Predictions of a model fitted to DFT for materials that may not exist:

Calculations on Mg2PuNaCl8 (space group P-1) with ML-r2SCAN+rVV10 yield a cohesive energy of 3.81 eV/atom.